Bi3RhO6 in R-3, (11-20) surface, from the bulk band edges
functional: ML-DFT-r2SCAN
ionization potential: 4.1 eV

copper metasilicate in R-3, vacancy-mediated copper self-diffusion, ion charge: 2, path: the easiest
functional: ML-r2SCAN on a learned potential's paths
migration barrier: 1.8 eV

melt-quenched amorphous 37.3Al<sub>2</sub>O<sub>3</sub>·32.2Ga<sub>2</sub>O<sub>3</sub>·30.5MgO
functional: an ML model of a learned potential
density: 3.5 g/cm³

divanadium carbide contact on 4H-SiC(0001)
functional: ML-r2SCAN with HSE06 band edges
remark: this method failed a lab check
electron barrier: 1.3 eV

melt-quenched amorphous 78Al<sub>2</sub>O<sub>3</sub>·12P<sub>2</sub>O<sub>5</sub>·10Ga<sub>2</sub>O<sub>3</sub>
functional: ML-DFT-r2SCAN
remark: a learned potential made the glass
static dielectric constant: 8

melt-quenched amorphous 59ZnO·26GeO<sub>2</sub>·15WO<sub>3</sub>
functional: ML-r2SCAN with HSE06's shift
remark: a learned potential made the glass; this method failed a lab check
predicted Tauc gap: 3.8 eV

Ca<sub>4</sub>La<sub>2</sub>Al<sub>3</sub>InPd<sub>3</sub> in R3m
functional: ML-DFT-r2SCAN
shear modulus: 22 GPa

Pm<sub>3</sub>Sc<sub>11</sub>Si<sub>3</sub>Sn<sub>6</sub>O<sub>39</sub> in P-1
functional: ML-DFT-r2SCAN
remark: without LO-TO splitting
highest zone-center phonon: 919 cm-1

LiErTe<sub>2</sub> in R-3m
functional: ML-DFT-HSE06
remark: 4f levels left out
predicted band gap: 1.5 eV

Cs<sub>2</sub>NHS<sub>2</sub>O<sub>6</sub> in C2/c
functional: ML-DFT-HSE06
predicted band gap: 7.1 eV

Cs2Ba(O2)2 in I-42d, (001) surface
functional: ML-r2SCAN+rVV10
ionization potential: 2.5 eV

YAgNiF<sub>6</sub> in P4<sub>2</sub>nm
functional: ML-DFT-r2SCAN
electron effective mass: 0.7 m_e

Hf4Be3Ga in R-3m, (10-17) surface
functional: ML-DFT-r2SCAN
work function: 4.0 eV

Ti<sub>4</sub>AlBN<sub>2</sub> in P-1
functional: ML-DFT-r2SCAN
bulk modulus: 189 GPa

(0001)-oriented FeRuIr surface in P3m1
functional: ML-DFT-r2SCAN
surface energy: 2.2 J/m2

CuUO<sub>3</sub>Cl in Imma
functional: ML-r2SCAN+rVV10
predicted band gap: 0.7 eV

ZrB3 in C2/m, (20-1) surface
functional: ML-DFT-r2SCAN
work function: 4.7 eV

Be5Zr2Bi in I4/mcm, (001) surface
functional: ML-r2SCAN+rVV10
surface energy: 1.0 J/m2

Sr<sub>2</sub>Al<sub>2</sub>O<sub>5</sub> in Fmmm, lanthanum substituting for strontium, in the growth limit that most favours this defect
functional: ML-r2SCAN with HSE06 band edges
remark: further charges may be stable
formation energy with Fermi level in mid gap: -1.0 eV

indium vanadate-III, antimony substituting for vanadium
functional: ML-DFT-HSE06
remark: further charges may be stable
transition level above valence band (0/-1): 4.4 eV

Na<sub>3</sub>ScSe<sub>4</sub> in C2/m, 300 K
functional: ML-DFT-r2SCAN
isotopically pure lattice thermal conductivity: 1.3 W/(m K)

Y<sub>3</sub>Ag<sub>3</sub>SnB<sub>2</sub>Te<sub>6</sub>S<sub>4</sub> in P1
functional: ML-DFT-r2SCAN
hole mass: 0.7 m_e

TiPt<sub>3</sub> contact on InAlAs<sub>2</sub>(110)
functional: ML-DFT-r2SCAN
interface energy: 0.6 J/m²

ordered Ba<sub>3</sub>Sb<sub>0.5</sub>P<sub>1.5</sub> in I-42d, neutral antimony-site vacancy, antimony chemical potential at its upper limit
functional: ML-r2SCAN+rVV10
formation energy: 3.5 eV